{"formula": "interface between CuZn(110) and lithium niobate-structured LiNbO3(11−20)", "xc": "ML-r2SCAN+rVV10 with HSE06 band edges", "electron barrier [eV]": 0.75}